# Estimates from a network trained on simulations (not calculations)

## tetragonal Bi2O2Te(101)/cubic InP(110) junction
ML-r2SCAN+rVV10 with HSE06 band edges results
band offset VBM(Bi2O2Te) − VBM(InP): 0.46 eV

## C2/c Nb2O5(111) on Pmn21 Cu2CdGeS4(010)
ML-r2SCAN+rVV10 with HSE06 band edges results
band offset VBM(Nb2O5) − VBM(Cu2CdGeS4): -2.45 eV

## hexagonal MoTe2(0001)/hexagonal WSe2(0001) junction
ML-r2SCAN+rVV10 with HSE06 band edges results
band offset VBM(MoTe2) − VBM(WSe2): -0.04 eV

## orthorhombic PbZrO3(001)/cubic MgAl2O4(110) junction
ML-r2SCAN+rVV10 with HSE06 band edges results
band offset VBM(PbZrO3) − VBM(MgAl2O4): 1.25 eV

## cubic Cs2SnCl6(110)/monoclinic Y2SiO5(10-1) junction
ML-r2SCAN+rVV10 with HSE06 band edges results
band offset VBM(Cs2SnCl6) − VBM(Y2SiO5): -0.82 eV

## cubic CsCl(110)/rhombohedral RbPrSe2(10-11) junction
ML-r2SCAN+rVV10 with HSE06 band edges results
remark: 4f levels left out
band offset VBM(CsCl) − VBM(RbPrSe2): -2.04 eV

## cubic SrF2(111)/orthorhombic Cs2P3(111) junction
ML-r2SCAN+rVV10 with HSE06 band edges results
band offset VBM(SrF2) − VBM(Cs2P3): -6.30 eV

## hexagonal MoSe2(0001)/cubic LaAlO3(110) junction
ML-r2SCAN+rVV10 with HSE06 band edges results
band offset VBM(MoSe2) − VBM(LaAlO3): 2.10 eV

## tetragonal CdSiAs2(110)/tetragonal LuVO4(110) junction
ML-r2SCAN+rVV10 with HSE06 band edges results
band offset VBM(CdSiAs2) − VBM(LuVO4): 3.72 eV

## trigonal GeO2(10-11)/orthorhombic Ag2GeO3(010) junction
ML-r2SCAN+rVV10 with HSE06 band edges results
band offset VBM(GeO2) − VBM(Ag2GeO3): -2.72 eV

## cubic Rb2S(111)/cubic Ge(100) junction
ML-r2SCAN+rVV10 with HSE06 band edges results
band offset VBM(Rb2S) − VBM(Ge): -2.00 eV

## cubic CaF2(110)/orthorhombic RuSb2(110) junction
ML-r2SCAN+rVV10 with HSE06 band edges results
band offset VBM(CaF2) − VBM(RuSb2): -4.87 eV

## trigonal Te(10-10)/orthorhombic Ca2SiO4(100) junction
ML-r2SCAN+rVV10 with HSE06 band edges results
band offset VBM(Te) − VBM(Ca2SiO4): 1.95 eV

## tetragonal Cu2HgGeS4(001)/orthorhombic V2MoO8(100) junction
ML-r2SCAN+rVV10 with HSE06 band edges results
band offset VBM(Cu2HgGeS4) − VBM(V2MoO8): 1.49 eV

## orthorhombic AgCuS(010)/rhombohedral MoS2(0001) junction
ML-r2SCAN+rVV10 with HSE06 band edges results
band offset VBM(AgCuS) − VBM(MoS2): -0.18 eV

## cubic Cu3NbSe4(100)/cuprite Cu2O(111) junction
ML-r2SCAN+rVV10 with HSE06 band edges results
band offset VBM(Cu3NbSe4) − VBM(Cu2O): -0.47 eV